Within ML-DFT-r2SCAN, Hf2GeAs [R3m, no. 160] is found to have a maximum plasma frequency of 4.47 eV.

Within ML-r2SCAN+U, calcium selenide (Ca3Se8) [Pbam, no. 55] is found to have a bulk modulus of elasticity of 39 GPa.

yttrium iron iodide (Y4Fe3I) [P4/mmm, no. 123] was studied in ML-DFT-r2SCAN, where its magnetization equals 0.275 T.

hafnium vanadium tungsten carbide (HfVW2C4) [R-3m, no. 166] was studied in ML-DFT-r2SCAN, where its energy gain of the FM state over the most stable alternative spin configuration equals -8 meV per magnetic atom.

Within ML-DFT-r2SCAN, chromium magnesium sulfide (Cr3MgS) [Cm, no. 8] is found to have a universal anisotropy index A^U of 0.44.

Within ML-r2SCAN+rVV10, the B13C2 (01-12) (R-3m)/Co (10-10) (P6_3/mmc) interface is found to have a contact potential across the interface of 0.29 eV.

Within ML-DFT-r2SCAN, LaNiRhAl5 [C2/c] is found to have an imaginary dielectric function ε2 (interband only) at 1.25 eV of 25.8.

Within ML-DFT-HSE06, Ag3GeBi3Se5S3 [P1] is found to have an estimated Eg^dir of 1.43 eV.

Within ML-r2SCAN+U, Ca2FeRhO6 [C2/c] is found to have a ρ0λ product of 66 ×10⁻¹⁶ Ω m².

SrHf4(PO4)6 [R-3, no. 148] was studied in ML-DFT-r2SCAN, where its bulk modulus of elasticity equals 63 GPa.

CaLaZn2CoNiIr2 [F-43m, no. 216] was studied in ML-DFT-r2SCAN, where its density ρ equals 9.7 g cm⁻³.

Within ML-r2SCAN+U, calcium gallium molybdenum oxide (CaGa2MoO5) [P-1, no. 2] is found to have a m*_DOS (electrons) of 0.53 m_e.

Sb on Ge's site in CdGeP2 [I-42d] was studied in ML-r2SCAN with HSE06 band edges (remark: further charges may be stable), where its (0/−) level's depth below the conduction band minimum equals 0.08 eV.

Within ML-r2SCAN+rVV10, the Sb2O3 (100)–Re (0001) interface is found to have an equilibrium interfacial distance d0 of 2.27 Å.

Ag2In3 [P-3m1] was studied in ML-DFT-r2SCAN, where its R at λ = 550 nm equals 80.9 %.

Within ML-DFT-r2SCAN, the Ti-Ru-Sn compound TiRu2Sn2 [Pmmn, no. 59] is found to have an Im(ε) at 633 nm of 21.6.

Within ML-DFT-r2SCAN, the Mg-In-Sn compound Mg2In3Sn2 [P-1, no. 2] is found to have a mean imaginary dielectric constant ε₂ due to interband transitions at wavelengths of 800 to 2500 nm of 84.0.

An Ag_Zn center in ordered Mg0.5Zn0.5SiAs2 [I-4, no. 82] was studied in ML-r2SCAN, against HSE06's band edges, where its ionisation energy of the defect's deepest level with respect to the closer band edge equals 0.434 eV.

LiInBr4 [P21/c] was studied in ML-DD-r2SCANH with spin-orbit coupling, where its bandgap difference (lowest direct − fundamental, DD-r2SCANH) equals 0.001 eV.

Within ML-DFT-HSE06, a La_Ba center in Ba3SbN [P6_3/mmc, no. 194] (remark: further charges may be stable) is found to have a (+/0) level's depth below the conduction band minimum of 0.00 eV.

Sc4AsS3 [I4/mmm, no. 139] was studied in ML-DFT-r2SCAN, where its longitudinal wave velocity equals 6.88 km s⁻¹.

K2CaCdGa6Sb4As4 [P2_1/c, no. 14] was studied in ML-r2SCAN+rVV10 shifted to the HSE06 gap, where its threshold energy for direct absorption of 1 per micrometer equals 1.06 eV.

Within ML-r2SCAN+U, the (100) surface plane of barium molybdenum oxide (Ba4MoO6) [C2/c, no. 15] is found to have a half the trace of the surface stress tensor (tensile positive) of 0.76 N/m.

Ba5Cu5Ir6Pt4 [Cm] was studied in ML-DFT-r2SCAN, where its imaginary dielectric function ε2 (interband only) at 1.25 eV equals 25.6.